| compound | symmetry | system | functional | specific surface energy [J/m2] |
|---|---|---|---|---|
| OsSiSP | Pnma, No. 62 | (101) surface | ML-r2SCAN | 1.20 |
| Ca6BiN2Se | Fm-3m | (221) surface | ML-r2SCAN | 0.66 |
| LaTi2Ir2 | I4/mmm, No. 139 | (001) surface | ML-r2SCAN | 1.52 |
| plutonium dioxide | Pnma, No. 62 | (102) surface | ML-r2SCAN+rVV10 | 1.34 |